A fitted model's guesses for known or invented materials.

At the ML-r²SCAN level, the (010) surface of MgBe2S3 in Cc (from the bulk band edges) shows an ionization potential (IP) of 6.39 eV.

At the ML-r2SCAN+rVV10 level, Al$_{3}$C$_{2}$O$_{2}$Cl$_{11}$(111) surface in P2$_{1}$/c, No. 14 shows an ionization potential (IP) of 7.74 eV.

According to ML-r2SCAN+rVV10, Li4SiO4 in P-1 has a ΔH$_{f}$ of -2.61 eV per atom.

At the ML-r²SCAN level, La$_{2}$Ni$_{3}$ in contact with Si(110), with interfacial La shows an interface energy per unit area of -1.32 J/m2.